These notes report only estimates from a machine-learned model of what the named methods would give, not calculations or measurements. Some random noise has been added.

Within the ML-predicted r2SCAN approximation, the interface segregation energy (lowest-energy interface site minus semiconductor bulk site) for As substituting for Si at the interface of HfSn (relaxed from COD 2310242) on Si(001) (remark: an idealized interface) takes the value -0.8 eV.
The bulk-to-interface transfer energy (dopant energy at the best interface site minus that in the semiconductor) for the NiGe/Si(110) heterointerface hosting substitutional S (remark: an idealized interface), according to ML-predicted r2SCAN, is about -1.95 eV.
In the case of an interface between amorphous SnO2 and Si(001) containing a substitutional Sn atom (remark: an idealized interface; a learned potential made the glass), the best-site segregation energy (interface minus semiconductor interior) from ML-predicted r2SCAN is 0.0 eV.
Entry for a single Co interstitial at the interface between CoSi and SiGe(001) (remark: an idealized interface): ML-predicted r2SCAN interface segregation energy = -2.6 eV.
Next is an extra Zn atom between lattice sites at the interface between Y3Si5 and SiGe(110) (remark: an idealized interface), where ML-predicted r2SCAN puts the dopant segregation energy (best interface site relative to the semiconductor interior, negative if the interface is preferred) at about -1.9 eV.
ML-predicted r2SCAN predicts the interfacial dopant segregation energy for the Cu_i defect sitting between the V2C (relaxed from COD 1533881) film and the Si(001) surface (remark: an idealized interface) to be -1.6 eV.
The ML-predicted r2SCAN functional places the interfacial segregation energy for an interface between TaAl3 (relaxed from COD 4312726) and Si(001) containing the Fe_i defect (remark: an idealized interface) at -1.8 eV.
Note that the ML-predicted r2SCAN interface segregation energy (referenced to the dopant inside the semiconductor, negative if the best interface site attracts it) for one Ta atom in an interstitial position at the junction of TaSn2 and Si(001) (remark: an idealized interface) is -2.3 eV.
The predicted interfacial segregation energy for the Cu_i defect at the MoNi3/Ge(111) interface (remark: an idealized interface), using ML-predicted r2SCAN, is about -1.3 eV.
Estimated segregation energy for the Al_Si substitutional defect at the Si(001) face beneath a layer of Ni2Ga3 (remark: an idealized interface) (ML-predicted r2SCAN): -1.4 eV.
ML-predicted r2SCAN interface segregation energy (referenced to the dopant inside the semiconductor, negative if the best interface site attracts it) for Se on the Si sublattice at the Si(001) face beneath a layer of Ti2In5 (remark: an idealized interface): -2.05 eV.
Entry for amorphous Ta0.7La0.3O2.2 on Si(001) with a single B interstitial at the interface (remark: an idealized interface; a learned potential made the glass): ML-predicted r2SCAN interface segregation energy (referenced to the dopant inside the semiconductor, negative if the best interface site attracts it) = about -2.7 eV.
The predicted dopant segregation energy (best interface site relative to the semiconductor interior, negative if the interface is preferred) for one Ta atom in an interstitial position at the SiGe(110) face beneath a layer of Ti (remark: an idealized interface), using ML-predicted r2SCAN, is about -3.82 eV.
Q: What is the ML-predicted r2SCAN best-site segregation energy (interface minus semiconductor interior) for the ZrGe (FeB type)/Si(111) interface with one Co atom in an interstitial position (remark: an idealized interface)? A: -2.3 eV.
At the ML-predicted r2SCAN level, the interfacial dopant segregation energy for the In_Si substitutional defect at the Si(110) face beneath a layer of Ta (remark: an idealized interface) is -1.62 eV.
The ML-predicted r2SCAN data give the segregation energy (energy change on moving the dopant from inside the semiconductor to its most stable interface site) for a single vanadium interstitial at the Eu/Si(001) interface (remark: an idealized interface) as -2.94 eV.
The bulk-to-interface segregation energy for the CuTe/Si(110) interface with Pt at an interstitial site (remark: an idealized interface), according to ML-predicted r2SCAN, is -1.8 eV.
